Estimates, from a fitted model

Columns: ML-estimated hardness [gigapascals]; ML-estimated temperature of fusion [K]
intermetallic Ir0.86Re0.14: 3.3 2733
Ir0.3Rh0.7: 1.3 2231
Zn3GeCo2: 5.7 1087
manganese iron barium germanide (Mn2.69Fe0.4774Ba0.1426Ge): 5.9 1383
ZrHfTaNbC5Ni: 16 2578
Al4Ge2Se2Ga (I4/mmm): 3.1 1023
SiC2 (silicon dicarbide): 35 2557
titanium vanadium carbide (Ti0.57V0.43C): 33 2879
RuBe5: 10 1882
Sc3Nb3H4W3C10: 14 2001
holmium aluminum phosphide (Ho3Al2P4): 6.2 1923
intermetallic Co0.1Mo0.9: 6.9 2235
Na3InF6 (sodium hexafluoroindate): 1.7 1207
barium chromium sulfide (BaCrS3): 2.8 1548
LiCrTe2O8: 7.3 1402
Ta2C0.782B0.138: 14 3208